A fitted model's guesses for possibly hypothetical materials (not calculations):

Re-doped Ta at 800 K was studied in ML-r²SCAN, where its free energy change per solute atom on segregation from the bulk to grain boundaries equals -0.13 eV.